Compound; Space group; System; Theory; Remark; ε(0/+) − E_v [eV]
HfOS; P213; I substitutional on O; ML-r2SCAN with HSE06 band edges; further charges may be stable; 3.60
lanthanum indium telluride LaInTe2; R3m; Te vacancy defect; ML-HSE; further charges may be stable; 0.37